Surrogate-model predictions

At the ML-predicted HSE06 level, the Si-Li pair (Si_O–Li_i) in monoclinic hafnia shows a binding energy (positive if they attract) (Si_O(-1) + Li_i(+1) → Si_O–Li_i(0)) of 0.64 eV.
According to surrogate HSE06, As on N's site next to interstitial H in h-BN (space group P63/mmc) (remark: shallow levels aren't counted) has a transition level above valence band (0/-1) of 3.31 eV.